* KPr3Cr2Se8(SeH)6 (R-3m): ML-r2SCAN meta-GGA Fröhlich coupling constant α for holes 2.04
* Gd3Lu5O12 (gadolinium lutetium oxide) (P1): ML-r2SCAN meta-GGA Fröhlich coupling constant α for holes 5.3
* yttrium thiophosphate (YPS4) (P-1): ML-r²SCAN+rVV10 and r²SCAN Fröhlich coupling constant α for holes 1.89
* Na8SiSb4 (Fd-3m): ML-r²SCAN+rVV10 and r²SCAN Fröhlich coupling constant α for holes 1.36
* NaDyW2O8 (I-4): ML-r2SCAN meta-GGA Fröhlich coupling constant α for holes 5.9
* reznitskyite (CaMgVO4F): ML-r2SCAN meta-GGA Fröhlich coupling constant α for holes 9.5
* strontium sulphite (SrSO3) (Pmmn): ML-r2SCAN meta-GGA Fröhlich coupling constant α for holes 7.4
* Cs3MnTe3O14 (I-42m): ML-r2SCAN meta-GGA Fröhlich coupling constant α for holes 7.8
* FeH3Cl3Te (P21/c): ML-r²SCAN+rVV10 and r²SCAN Fröhlich coupling constant α for holes 6.6
* C6H10N8S2 (C2/c): ML-r²SCAN+rVV10 and r²SCAN Fröhlich coupling constant α for holes 3.8
* BaCdAs2O7 (C2): ML-r2SCAN meta-GGA Fröhlich coupling constant α for holes 6.8
* La2SeS2 (P-3m1): ML-r²SCAN+rVV10 and r²SCAN Fröhlich coupling constant α for holes 1.58
* Tm3BO6 (Cmc21): ML-r2SCAN meta-GGA Fröhlich coupling constant α for holes 4.4
* dicalcium pyrophosphate (Ca2P2O7) (P21/c): ML-r2SCAN meta-GGA Fröhlich coupling constant α for holes 11.2
* InAuBr6 (indium gold bromide) (R-3): ML-r2SCAN meta-GGA Fröhlich coupling constant α for holes 2.65
* Y3PO3 (C2/m): ML-r2SCAN meta-GGA Fröhlich coupling constant α for holes 1.91
* Hf3GeSi2O12 (I41/a): ML-r2SCAN meta-GGA Fröhlich coupling constant α for holes 5.9
* LaBiO3 (R-3): ML-r2SCAN meta-GGA Fröhlich coupling constant α for holes 4.3
* MgCd13Se5S9 (Cm): ML-r2SCAN meta-GGA Fröhlich coupling constant α for holes 1.30
* PSbO5 (C2/c): ML-r2SCAN meta-GGA Fröhlich coupling constant α for holes 5.4
* sodium bromide (NaBr) (Fm-3m): ML-r2SCAN meta-GGA Fröhlich coupling constant α for holes 6.0
* ScAl5ZnSe6S4 (P21): ML-r2SCAN meta-GGA Fröhlich coupling constant α for holes 1.98
* Sc(OH)2F (C2/c): ML-r²SCAN+rVV10 and r²SCAN Fröhlich coupling constant α for holes 5.3
* Y2N2Te (C2/c): ML-r2SCAN meta-GGA Fröhlich coupling constant α for holes 1.06
* RbTa(PO4)2 (C2/m): ML-r2SCAN meta-GGA Fröhlich coupling constant α for holes 9.9
* PrLa3S6 (P21/m): ML-r2SCAN meta-GGA Fröhlich coupling constant α for holes 1.97
* ScI (C2/m): ML-r²SCAN+rVV10 and r²SCAN Fröhlich coupling constant α for holes 1.43
* La3BiSe6 (lanthanum bismuth selenide) (Pnnm): ML-r²SCAN+rVV10 and r²SCAN Fröhlich coupling constant α for holes 1.50
* MgSi2B2O8 (P-1): ML-r2SCAN meta-GGA Fröhlich coupling constant α for holes 6.1
* ClBiO3 (Pnma): ML-r2SCAN meta-GGA Fröhlich coupling constant α for holes 4.9
* strontium diarsenate (Sr2As2O7) (Cmc21): ML-r2SCAN meta-GGA Fröhlich coupling constant α for holes 9.1
* BaLu2O4 (barium lutetium oxide) (Cmcm): ML-r2SCAN meta-GGA Fröhlich coupling constant α for holes 4.9